Machine-learning estimates, not calculations

surrogate DFT-HSE06 gives a vacancy of Si next to interstitial Li in beta-Si3N4 in P63/m (remark: shallow levels aren't counted) a transition level above valence band (-2/-3) of 2.39 eV.
ML-estimated DFT-HSE06 predicts that the Mg–In complex (Mg_Si–In_Si) in diamond cubic Si in Fd-3m, cubic (remark: shallow levels aren't counted) has a transition level above valence band (+1/0) of 0.08 eV.
ML-predicted DFT-HSE06 predicts that the Sr–Li complex (Sr_Mg–Li_Mg) in periclase (MgO) (remark: shallow levels aren't counted) has a transition level above valence band (0/-1) of 0.8 eV.
ML-estimated DFT-HSE06 gives the N–vacancy complex (N_i–V_Al) in wurtzite AlN (remark: shallow levels aren't counted) a transition level above valence band (+1/0) of 1.67 eV.